Calculated results with some random noise added

We ran approximate DFT-HSE06 on a defect pair of interstitial nitrogen and a silicon atom occupying a hafnium lattice site (Nᵢ–Si_Hf) in monoclinic hafnium oxide (remark: N_i can rearrange into a lower defect) and found that its binding energy Eb for Si_Hf⁰ + Nᵢ¹⁺ -> (Si_Hf-Nᵢ)¹⁺ (isolated defects minus complex) is 2.4 eV.